compound	space group	case	method	remark	result
non-crystalline Si₀.₈Al₀.₂O₁.₇₃N₀.₁₁	-	-	ML-HSE06	a learned potential made the glass	predicted band gap including tail states 5.45 eV
HfN(100) [Fm-3m]/CdO(100) [Fm-3m] interface	-	-	ML-r²SCAN+rVV10	this method failed a lab check	work of interfacial separation 2.65 J m-2
RbS₂AtO₈	C2/m	N dopant on a S site	ML-r²SCAN with HSE06 band edges	further charges may be stable	(0/-1) charge transition level above the VBM 2.04 eV
crystalline TaVC₂ on a-Al₂O₃	-	-	ML-r²SCAN	a learned potential made the glass; this method failed a lab check	WF_eff 4.12 eV
Cmce Ga(111) on P63/mmc AuGe(10-10)	-	-	ML-r²SCAN+rVV10	this method failed a lab check	work of interfacial separation 1.53 J m-2
monolayer MoS2 on VSe2	-	-	ML-r²SCAN+rVV10 with HSE06 band edges	this method failed a lab check	electron injection barrier 0.99 eV
Sr2Pt2Al	Immm	neutral Sr vacancy, Sr-rich	ML-r²SCAN	-	energy of formation 2.02 eV
AuSn(10-11) [P6₃/mmc]/SrV₂O₆(101) [Pnma] interface	-	-	ML-r²SCAN+rVV10	this method failed a lab check	work of interfacial separation 0.51 J m-2
MoSi₂(110) contact to monolayer GaSe	-	-	ML-r²SCAN+rVV10	-	energy per unit area to separate the interface into unrelaxed slabs 0.56 J m-2
Hf2ZnN	P63/mmc	-	ML-r²SCAN	-	B_0 153 GPa
MoMn₃H₈N₂F₁₃	C2/c	-	ML-HSE06	-	predicted bandgap 2.67 eV
Fe₆Nb₂P₃N₃F₂	P4/nmm	-	ML-r²SCAN	-	B_0 117 GPa
ZnSiAg₅Te₂H₃Se₅	P-1	-	ML-r²SCAN	-	shear modulus of elasticity 9.7 GPa
β-Ga₂O₃/β-Al₀.₂₅In₀.₅Ga₁.₂₅O₃ heterojunction, pseudomorphic on β-In₀.₅Ga₁.₅O₃(010)	-	-	an ML model of a dielectric-dependent hybrid+SOC	this method failed a lab check	CBM of the second layer relative to the first layer -0.12 eV
a-SiO₂/(Tb,Ga)O_x/a-HfO₂ (Tb:Ga = 75:25 in the interlayer)	-	-	ML-r²SCAN	a learned potential made the glass; this method failed a lab check; the HfO2 is largely crystalline	change in threshold voltage -0.321 V
non-crystalline In₂O₃–SnO₂–Al₂O₃–SiO₂ (25.4 mol% In₂O₃, 36.6 mol% SnO₂, 15.5 mol% Al₂O₃, 22.5 mol% SiO₂)	-	-	ML-r²SCAN+rVV10	a learned potential made the glass	mass density 5.38 g/cm^3
HfSnWSe6	P21/c	-	ML-r²SCAN+rVV10	-	predicted bandgap 0.00 eV
GdNa₃As₂S₈	R-3m	(01-15) surface, from the bulk band edges	ML-r²SCAN+rVV10	-	ionization potential (IP) 5.72 eV
Bi₃Au	R-3m	-	ML-r²SCAN+rVV10	-	shear modulus of elasticity 16.5 GPa
interface between Nb(110) and K-terminated cubic perovskite-structured KMgF₃(001)	-	-	ML-r²SCAN+rVV10	this method failed a lab check	work of separation (WoS) 0.32 J m-2
AlLaH₆	R-3m	temperature: 300	ML-r²SCAN	-	isotropic average of the lattice thermal conductivity tensor at 300 K without isotopic disorder (phonon Boltzmann equation, r2SCAN meta-GGA) 9.5 W/m-K
Rh on AlGaN2(000-1)	-	-	ML-r²SCAN with HSE06 band edges	this method failed a lab check	electron injection barrier 2.16 eV
Zn₂CuBaCl₈	P-1	-	ML-r²SCAN+U	-	formation enthalpy -1.60 eV atom⁻¹
Cu(001) on VN(001) (rock salt structure)	-	-	ML-r²SCAN+rVV10	this method failed a lab check	work of separation (WoS) 1.88 J m-2
ZrBe₆S₈	Fm-3m	-	ML-r²SCAN	without LO-TO splitting	ω_max(Γ) 545 1/cm
NiLiF₅	C2/c	-	ML-r²SCAN+U	-	CBM effective mass 2.36 mₑ
ScRbP₂S₆	Fdd2	-	ML-HSE06	-	optical permittivity ε_opt 3.93
Na3Pr5In2O12	P1	at 300 K	ML-r²SCAN	-	lattice contribution to thermal conductivity in the isotopically pure limit 2.33 W/m-K
Ir₂LiSi₂	I4/mmm	(100) surface	an ML model of the study of adsorption in HSE06 (starting from r²SCAN's structures)	-	ΔE_ads(CO) at the HSE06 level -2.22 eV
Cd8Be23MnTe32	P-42m	-	ML-r²SCAN+rVV10	-	shear modulus of elasticity 28.3 GPa
FrAgGeS3	P21	-	ML-r²SCAN+rVV10	-	CBM effective mass 0.42 mₑ
AuMo₅La₈	I-4	-	ML-r²SCAN	-	bare plasma frequency ω_pl 1.63 eV